Output of a DFT surrogate for real and hypothetical materials.

an ML model of a dielectric-dependent hybrid + spin-orbit coupling predicts that a β-Al₀.₇₅In₀.₅Ga₀.₇₅O₃/β-Al₀.₇₅In₀.₂₅GaO₃ heterostructure, pseudomorphic on β-Al₀.₂₅Ga₁.₇₅O₃(001) (remark: this method failed a lab check) has a hole barrier from the first layer into the second of 0.16 eV.

an ML model of a dielectric-dependent hybrid + spin-orbit coupling predicts that K0.5Na0.5NbO3/Ba0.5Pb0.5SnO3 on BaTiO3(001) (remark: this method failed a lab check) has a hole barrier from the first layer into the second of -0.02 eV.

an ML model of a dielectric-dependent hybrid + spin-orbit coupling predicts that a Na₀.₅Ag₀.₅NbO₃/SrTiO₃ heterostructure, pseudomorphic on Ba₀.₅Sr₀.₅TiO₃(001) (remark: this method failed a lab check) has a hole barrier from the first layer into the second of 0.34 eV.

an ML model of a dielectric-dependent hybrid + spin-orbit coupling predicts that β-Al1.25Ga0.75O3/β-Al0.75In0.5Ga0.75O3 on β-Ga2O3(010) (remark: this method failed a lab check) has a hole barrier from the first layer into the second of -0.10 eV.

an ML model of a dielectric-dependent hybrid + spin-orbit coupling predicts that β-AlGaO3/β-Al0.5In0.25Ga1.25O3 on β-Al0.75In0.5Ga0.75O3(010) (remark: this method failed a lab check) has a hole barrier from the first layer into the second of -0.09 eV.

an ML model of a dielectric-dependent hybrid + spin-orbit coupling predicts that a β-In₀.₂₅Ga₁.₇₅O₃/β-Al₀.₇₅In₀.₅Ga₀.₇₅O₃ heterostructure, pseudomorphic on β-Al₁.₅In₀.₅O₃(010) (remark: this method failed a lab check) has a hole barrier from the first layer into the second of -0.08 eV.

an ML model of a dielectric-dependent hybrid + spin-orbit coupling predicts that a β-AlGaO₃/β-Ga₂O₃ heterostructure, pseudomorphic on β-Al₀.₇₅In₀.₅Ga₀.₇₅O₃(010) (remark: this method failed a lab check) has a hole barrier from the first layer into the second of -0.02 eV.

an ML model of a dielectric-dependent hybrid + spin-orbit coupling gives a PbZr₀.₅Ti₀.₅O₃/BaZrO₃ heterostructure, pseudomorphic on SrTiO₃(001) (remark: this method failed a lab check) a hole barrier from the first layer into the second of 1.30 eV.